Estimates, from a fitted model

For each compound: ML-estimated a-axis lattice constant [angstroms]; ML-estimated room-temperature thermal conductivity [W/m·K]
RbOsO3 (space group R-3c), 5.877 4.78
Ti4Ni2S (space group Fd-3m), 11.99 3.65
Er3CuN (space group Pm-3m), 4.932 12.8
HfCo10W2 (space group I4/mmm), 5.932 15.1
Ta0.335Nb0.335Hf0.11Ho0.0275Zr0.0825Ti0.11 (space group Im-3m), 3.857 13.2
NbSbRh (space group F-43m), 6.137 7.0
Al0.22In0.78N (space group P63mc), 3.761 24.6
NbSiPt2 (space group Fm-3m), 6.73 7.9
PrNi1.88As2O0.1 (space group I4/mmm), 4.108 14.0
MgTa2As3 (space group P63/mcm), 4.131 4.71
La2CuNiO6 (space group R-3), 5.669 3.44
K2NaSb3C6N6 (space group P-31m), 8.18 1.55
Mn3Cu0.77Sn0.23N0.86 (space group Pm-3m), 4.091 6.4
DyAs2BiO8 (space group I41/amd), 7.19 2.68